ML estimates

ML-hybrid DFT (HSE06) run on TiCr4CuSe8 (F-43m, No. 216) finished: predicted band gap = 0.43 eV
ML-hybrid DFT (HSE06) run on Bi2Se2S (R3m, No. 160) finished: predicted band gap = 1.02 eV